Provenance: each value below was estimated by a machine-learned model emulating the named method, and none was calculated or measured. Some random noise has been added.

We consider the SbS3V complex in Si (Fd-3m) (remark: all defects neutral), for which the ML-predicted HSE06 cumulative binding energy is about 10.14 eV.
Question: For O at an interstitial site sitting between the Mg (hcp) film and the Si(001) surface (remark: an idealized interface), what is the segregation energy (minimum dopant energy over interface sites minus its energy within the semiconductor) in ML-predicted r2SCAN? Answer: -1.8 eV.
With exchange and correlation described by ML-predicted r2SCAN, the relaxed work of separation (impurity left on the energetically preferred surface) for the Ni(001)/ZrO2(100) (polar orthorhombic hafnia structure) junction incorporating 5.8 atoms/nm² of O (remark: not checked against measurements) is 1.1 J/m².
In this work, the dopant segregation energy (best interface site relative to the semiconductor interior, negative if the interface is preferred) for the F interstitial sitting between the amorphous Ti0.6Zn0.4O1.6 film and the SiGe(001) surface (remark: an idealized interface; a learned potential made the glass) at the ML-predicted r2SCAN level is -1.6 eV.
For a system consisting of the defect in Ge (Fd-3m) made by adding an interstitial Zn atom to a vacancy whose nearest neighbours include four Ga (remark: all defects neutral), the ML-predicted HSE06 binding energy of the added interstitial is about 3.05 eV.
For the pair stabilization energy (energy saved by combining two neutral defects into a neutral complex) for the nearest-neighbour pair of Zr occupying one Si site and substitutional Na on the Si site in Si2N2O, the ML-predicted HSE06 value is about 0.1 eV.
Note that the ML-predicted r2SCAN solute segregation energy (energy with the dopant at its preferred interface site less that with it in the semiconductor) for an interstitial Mn atom placed at the NbGe2 (CrSi2 type)-on-Si(111) interface (remark: an idealized interface) is about -2.54 eV.
